Surrogate-model predictions (not simulated directly)

Q: What does ML-r2SCAN+rVV10 give for PtFeSb6 [C2/m, monoclinic]?
A: The elastic constant C66 is 63 GPa.

Task: estimate the ML-DFT (r2SCAN) result for La4Si2Te [I-42d, tetragonal].
Answer: elastic constant C66 24 GPa

Q: What does ML-DFT (r2SCAN) give for Zr3Sc2MgN6 [C2/m, monoclinic]?
A: The elastic constant C66 is 167 GPa.

Task: estimate the ML-DFT (r2SCAN) result for Sr2Mg12Sc15Zn2 [C2].
Answer: elastic constant C66 33 GPa

Q: What does ML-DFT (r2SCAN) give for Ag2Y6Fe [Fmmm, orthorhombic]?
A: The elastic constant C66 is 28 GPa.

Q: What does ML-DFT (r2SCAN) give for Pd3MgSr2As4 [P-4m2, tetragonal]?
A: The elastic constant C66 is 29 GPa.

Task: estimate the ML-DFT (r2SCAN) result for WSb4 [I4/m, tetragonal].
Answer: elastic constant C66 55 GPa

Q: What does ML-r2SCAN+rVV10 give for C4H16Br2FeN4O8 [P-1, triclinic]?
A: The elastic constant C66 is 9 GPa.

Q: What does ML-DFT (r2SCAN) give for Ti2Zn3Pd3 [Pmmm]?
A: The elastic constant C66 is 78 GPa.

Q: What does ML-DFT (r2SCAN) give for SnPtMg4La2 [Amm2, orthorhombic]?
A: The elastic constant C66 is 53 GPa.

Task: estimate the ML-r2SCAN+rVV10 result for Te28H28PdN2O8 [P-1, triclinic].
Answer: elastic constant C66 8 GPa

Task: estimate the ML-DFT (r2SCAN) result for NiTaO3 [P-1].
Answer: elastic constant C66 79 GPa

Task: estimate the ML-DFT (r2SCAN) result for Sr4Nb2Cu15Si6Ni5 [Immm].
Answer: elastic constant C66 58 GPa

Task: estimate the ML-DFT (r2SCAN) result for ZrTi4Mn [C2/m].
Answer: elastic constant C66 60 GPa

Q: What does ML-DFT (r2SCAN) give for Ga2Co3Ge2 [Immm, orthorhombic]?
A: The elastic constant C66 is 75 GPa.

Task: estimate the ML-DFT (r2SCAN) result for Ni2HfSi [P4/mmm, tetragonal].
Answer: elastic constant C66 94 GPa